Learned estimates of DFT results for materials that may not exist

With ML-DFT-r2SCAN, we obtain for the (10-10) facet of Mn2Tm (P63/mmc) a surface energy of 1.48 J m⁻². With ML-r2SCAN+rVV10, we obtain for 2L-TaSe2Bi2 (remark: this method failed a lab check) a work of adhesion (Wad) of 0.362 J m⁻². With ML-r2SCAN+rVV10, we obtain for CdS2Zn (P-4m2) (temperature: 300 K) a κ_lat without phonon-isotope scattering of 14.1 W/(m K). With ML-DFT-HSE06, we obtain for the V_{F} defect in F4GeRb2 (Cmcm) (remark: further charges may be stable) a (0/1−) thermodynamic transition level above the valence band edge of 3.39 eV.